ML-r²SCAN+rVV10 predicts that the (113) surface of Al5Ga12Sb8As9 [P1] has a surface energy of 0.79 J/m2.
ML-r²SCAN+rVV10 with HSE06 band edges predicts that LaAlO3(10−10) covered by V(110) has an electron barrier of 1.37 eV.